Estimates for ideal, clean interfaces

Task: estimate the ML-r²SCAN+rVV10 result for a trigonal Ta2C(0001)/orthorhombic Pd3B(001) stack.
Answer: work of separation W_sep 4.46 J/m^2

Q: What does ML-r²SCAN+rVV10 give for a monoclinic TaSb2(20-1)/B3 AlSb(110) stack (remark: this method failed a lab check: work of separation)?
A: The work of separation W_sep is 0.79 J/m^2.

Q: What does ML-r²SCAN+rVV10 give for a rhombohedral Ni3S2(01-12)/Cu3Au-type HfIr3(110) stack?
A: The work of separation W_sep is 4.56 J/m^2.

Task: estimate the ML-r²SCAN+rVV10 result for a cubic FeNi3(100)/tetragonal Ti2N(111) stack.
Answer: work of separation W_sep 4.74 J/m^2

Q: What does ML-r²SCAN+rVV10 give for a rhombohedral Bi4Se3(0001)/cubic AlP(111)B stack (remark: this method failed a lab check: work of separation)?
A: The work of separation W_sep is 0.93 J/m^2.

Task: estimate the ML-r²SCAN+rVV10 result for I41/amd YSi2(001) on Cmc21 Sr2Nb2O7(010) (remark: this method failed a lab check: work of separation).
Answer: work of separation W_sep 0.52 J/m^2

Q: What does ML-r²SCAN+rVV10 give for P6/mmm NbB2(10-11) on P63/mmc Er(0001)?
A: The work of separation W_sep is 3.5 J/m^2.

Task: estimate the ML-r²SCAN+rVV10 result for P-3m1 Sb2Te(0001) on Fm-3m K2O(111) (remark: this method failed a lab check: work of separation).
Answer: work of separation W_sep 0.43 J/m^2

Q: What does ML-r²SCAN+rVV10 give for R-3c Ga2O3(01-12) on C2/c BiVO4(010)?
A: The work of separation W_sep is 1.81 J/m^2.

Task: estimate the ML-r²SCAN+rVV10 result for a cubic ThN(111)/A15 Cr3Si(100) stack.
Answer: work of separation W_sep 3.79 J/m^2

Task: estimate the ML-r²SCAN+rVV10 result for a cubic LaH2(110)/cubic Li2Te(110) stack (remark: this method failed a lab check: work of separation).
Answer: work of separation W_sep 0.77 J/m^2

Q: What does ML-r²SCAN+rVV10 give for a hexagonal Hf5Si3(10-10)/orthorhombic HfSi2(021) stack?
A: The work of separation W_sep is 3.43 J/m^2.

Task: estimate the ML-r²SCAN+rVV10 result for Cmcm TaB(111) on I-42m Cu2HgSiTe4(001) (remark: this method failed a lab check: work of separation).
Answer: work of separation W_sep 1.79 J/m^2

Q: What does ML-r²SCAN+rVV10 give for Fm-3m ThSe(100) on P42/nmc HfO2(001) (remark: this method failed a lab check: work of separation)?
A: The work of separation W_sep is 1.04 J/m^2.

Task: estimate the ML-r²SCAN+rVV10 result for a hexagonal MoP(10-10)/orthorhombic Ca2SnO4(101) stack (remark: this method failed a lab check: work of separation).
Answer: work of separation W_sep 1.1 J/m^2

Q: What does ML-r²SCAN+rVV10 give for an orthorhombic GdScO3(110)/monoclinic ScAl3N4(010) [wurtzite (11-20)] stack?
A: The work of separation W_sep is 2.48 J/m^2.

Q: What does ML-r²SCAN+rVV10 give for a B1 HoAs(100)/rhombohedral RbYS2(0001) stack (remark: this method failed a lab check: work of separation)?
A: The work of separation W_sep is 0.19 J/m^2.

Q: What does ML-r²SCAN+rVV10 give for a cubic PtAl(110)/monoclinic TaON(100) stack (remark: this method failed a lab check: work of separation)?
A: The work of separation W_sep is 1.93 J/m^2.

Task: estimate the ML-r²SCAN+rVV10 result for a B1 ErAs(100)/orthorhombic SrSnO3(101) stack (remark: this method failed a lab check: work of separation).
Answer: work of separation W_sep 2.18 J/m^2

Q: What does ML-r²SCAN+rVV10 give for a trigonal CuScS2(11-20)/tetragonal CdSiAs2(101) stack?
A: The work of separation W_sep is 0.54 J/m^2.

Task: estimate the ML-r²SCAN+rVV10 result for a MgCu2-type YNi2(111)/trigonal SrMg2As2(10-11) stack (remark: this method failed a lab check: work of separation).
Answer: work of separation W_sep 1.83 J/m^2

Q: What does ML-r²SCAN+rVV10 give for the Ca(001)–Zr-terminated SrZrO3(101) interface (remark: this method failed a lab check: a work of adhesion's change between two substrates)?
A: The work of separation W_sep is 1.11 J/m^2.

Task: estimate the ML-r²SCAN+rVV10 result for a cubic Pd3Sn(110)/face-centered cubic Rh(110) stack.
Answer: work of separation W_sep 3.45 J/m^2

Task: estimate the ML-r²SCAN+rVV10 result for a hexagonal Ta3AlC2(0001)/monoclinic ZnSiO3(100) stack (remark: this method failed a lab check: work of separation).
Answer: work of separation W_sep 2.55 J/m^2

Q: What does ML-r²SCAN+rVV10 give for the Ca(001)–LiYF4(112) interface (remark: this method failed a lab check: a work of adhesion's change between two substrates)?
A: The work of separation W_sep is 0.64 J/m^2.

Task: estimate the ML-r²SCAN+rVV10 result for Cmcm BaPd(111) on C2/m Ni3Sn4(100).
Answer: work of separation W_sep 2.09 J/m^2

Q: What does ML-r²SCAN+rVV10 give for a tetragonal Ba2HfS4(001)/orthorhombic Ca2Si(001) stack?
A: The work of separation W_sep is 0.85 J/m^2.

Task: estimate the ML-r²SCAN+rVV10 result for P63/mmc AlTi4N3(0001) on C2/c BiVO4(11-1) (remark: this method failed a lab check: work of separation).
Answer: work of separation W_sep 3.65 J/m^2

Task: estimate the ML-r²SCAN+rVV10 result for Pm-3m MgAu(110) on F-43m InP(110) (remark: this method failed a lab check: work of separation).
Answer: work of separation W_sep 1.29 J/m^2

Q: What does ML-r²SCAN+rVV10 give for the Co(0001)–BeO(10−10) interface (remark: this method failed a lab check: a work of adhesion's change between two substrates)?
A: The work of separation W_sep is 0.87 J/m^2.

Q: What does ML-r²SCAN+rVV10 give for the V(110)–PbWO4(001) interface (remark: this method failed a lab check: a work of adhesion's change between two substrates)?
A: The work of separation W_sep is 2.58 J/m^2.

Task: estimate the ML-r²SCAN+rVV10 result for a hexagonal Ti2GaC(10-10)/tetragonal Ti2N(110) stack.
Answer: work of separation W_sep 3.58 J/m^2